Estimates for ideal, clean interfaces

ML-predicted r2SCAN+rVV10 gives a monoclinic Co2Al9(101)/cubic InTe(110) junction an ideal work of separation (W_sep) of 1.51 J m-2. ML-predicted r2SCAN+rVV10 predicts that an orthorhombic Pd2B(110)/cubic NiMnSb(111) junction has an ideal work of separation (W_sep) of 3.08 J m-2. ML-predicted r2SCAN+rVV10 gives a cubic Po(100)/orthorhombic MoP2(010) junction an ideal work of separation (W_sep) of 0.85 J m-2. ML-predicted r2SCAN+rVV10 gives a cubic Pd(100)/cubic TbZn(110) junction an ideal work of separation (W_sep) of 4.19 J m-2. ML-predicted r2SCAN+rVV10 predicts that a monoclinic CuAl(10-1)/hexagonal Re(10-11) junction has an ideal work of separation (W_sep) of 4.17 J m-2. ML-predicted r2SCAN+rVV10 gives a hexagonal TaSi2(0001)/cubic RuAl(111) junction an ideal work of separation (W_sep) of 5.26 J m-2. ML-predicted r2SCAN+rVV10 gives a trigonal Hf2N2S(01-11)/monoclinic HfS3(001) junction an ideal work of separation (W_sep) of 0.44 J m-2. ML-predicted r2SCAN+rVV10 gives the TeO2(101) (paratellurite type)/Ir(001) interface (remark: this method failed a lab check: a work of adhesion's change between two substrates) a separation work of 1.49 J m-2. ML-predicted r2SCAN+rVV10 gives an orthorhombic BeSiN2(100)/orthorhombic CaCl2(110) junction an ideal work of separation (W_sep) of 1.17 J m-2. ML-predicted r2SCAN+rVV10 gives Pm-3m TiIr3(111) on P213 CoSi(111) an ideal work of separation (W_sep) of 4.45 J m-2. ML-predicted r2SCAN+rVV10 predicts that the Ta-terminated Ta2N(0001) (ε-Fe2N type)/Ti(0001) interface (remark: this method has passed no lab check, and failed one on pairs that react) has a separation work of 5.13 J m-2. ML-predicted r2SCAN+rVV10 predicts that a tetragonal Hf5Te4(100)/tetragonal ZnGeP2(110) junction (remark: this method failed a lab check: work of separation) has an ideal work of separation (W_sep) of 1.25 J m-2.